Estimated by a model fitted to DFT

Within estimated r2SCAN+rVV10, the orthorhombic ScAlN$_{2}$(010) [wurtzite (10-10)]/orthorhombic SrHfO$_{3}$(001) interface is found to have a separation work of 2.15 J/m2.
Within estimated r2SCAN+rVV10, the cubic TaC(100)/cubic BAs(100) interface (remark: this method failed a lab check: work of separation) is found to have a separation work of 1.68 J/m2.
Within estimated r2SCAN+rVV10, P6/mmm CoSn(10-10) on Im-3m Nb(110) is found to have a separation work of 3.59 J/m2.
Within estimated r2SCAN+rVV10, Pnnm CrB4(101) on Fm-3m CeO2(110) (remark: this method failed a lab check: work of separation) is found to have a separation work of 1.61 J/m2.
Within estimated r2SCAN+rVV10, the B2 PrHg(100)/orthorhombic LaRhO$_{3}$(001) interface (remark: this method failed a lab check: work of separation) is found to have a separation work of 4.03 J/m2.
I4/mmm NbGa3(101) on Pm-3m LuPd(100) was studied in estimated r2SCAN+rVV10, where its separation work equals 3.06 J/m2.
the pyrite-type PdAs$_{2}$(110)/skutterudite IrAs$_{3}$(110) interface was studied in estimated r2SCAN+rVV10 (remark: this method failed a lab check: work of separation), where its separation work equals 1.77 J/m2.
the γ-Ni(111)/cubic ZrIr$_{3}$(100) interface was studied in estimated r2SCAN+rVV10, where its separation work equals 4.79 J/m2.
Fddd BaAu2P4(001) on P213 FeSi(110) was studied in estimated r2SCAN+rVV10, where its separation work equals 2.28 J/m2.
the hexagonal TaSi$_{2}$(0001)/NaCl-type TbAs(100) interface was studied in estimated r2SCAN+rVV10, where its separation work equals 1.91 J/m2.
Within estimated r2SCAN+rVV10, the A15 Cr$_{3}$Si(100)/orthorhombic Ta$_{5}$B$_{6}$(010) interface is found to have a separation work of 6.28 J/m2.
Within estimated r2SCAN+rVV10, the trigonal Ag$_{2}$F(01$\bar{1}$1)/hexagonal NbB$_{2}$(0001) interface is found to have a separation work of 3.23 J/m2.
Within estimated r2SCAN+rVV10, the α-CaF$_{2}$(111)/trigonal CaMg$_{2}$Sb$_{2}$(0001) interface is found to have a separation work of 0.71 J/m2.
Within estimated r2SCAN+rVV10, the hexagonal MoN(10$\bar{1}$0)/orthorhombic ScGe$_{2}$(021) interface is found to have a separation work of 2.36 J/m2.
Within estimated r2SCAN+rVV10, the L12 VRh$_{3}$(111)/cubic ScB$_{12}$(111) interface is found to have a separation work of 5.84 J/m2.
Within estimated r2SCAN+rVV10, the fcc Cu(110)/cubic TiNiSn(110) interface (remark: this method failed a lab check: work of separation) is found to have a separation work of 2.93 J/m2.
Within estimated r2SCAN+rVV10, the cubic Ir$_{3}$Ge$_{7}$(100)/orthorhombic ZrSi(010) interface is found to have a separation work of 2.15 J/m2.
Within estimated r2SCAN+rVV10, the orthorhombic CsO(011)/orthorhombic Sr$_{2}$PdO$_{3}$(001) interface is found to have a separation work of 0.32 J/m2.
the tetragonal Ta$_{2}$Si(101)/hexagonal NbN(10$\bar{1}$1) interface was studied in estimated r2SCAN+rVV10, where its separation work equals 4.32 J/m2.
Im-3m W(100) on I4/mmm TiAl3(001) was studied in estimated r2SCAN+rVV10, where its separation work equals 4.86 J/m2.
Within estimated r2SCAN+rVV10, the full-Heusler Co$_{2}$MnGe(110)/cubic Ba$_{2}$MgWO$_{6}$(111) interface (remark: this method failed a lab check: work of separation) is found to have a separation work of 1.16 J/m2.
Within estimated r2SCAN+rVV10, Pm-3m CoAl(110) on P-4m2 AlInAs2(100) [zincblende (110)] (remark: this method failed a lab check: work of separation) is found to have a separation work of 2.09 J/m2.
TiB(210) (FeB type) with a Pd(001) overlayer was studied in estimated r2SCAN+rVV10 (remark: this method has passed no lab check, and failed one on pairs that react), where its ideal work of separation (W$_{sep}$) equals 4.49 J/m2.
Within estimated r2SCAN+rVV10, BaO(110) (rock salt type) with a Pt(001) overlayer (remark: this method failed a lab check: a work of adhesion's change between two substrates) is found to have an ideal work of separation (W$_{sep}$) of 1.62 J/m2.